orthorhombic K₃AsF₆ (Pna2₁) | ML-r2SCAN | electron mass (along c) 3 m_e
orthorhombic PaMg₂IO₈ (Cmmm) | ML-r2SCAN | electron mass (along c) 0.8 m_e
hexagonal lead palladium oxide PbPdO₃ (P6₃/mmc) | ML-r2SCAN | electron mass (along c) 0.7 m_e
monoclinic thallium silver hafnium sulfide TlAgHfS₃ (P2₁/m) | ML-r2SCAN | electron mass (along c) 1.9 m_e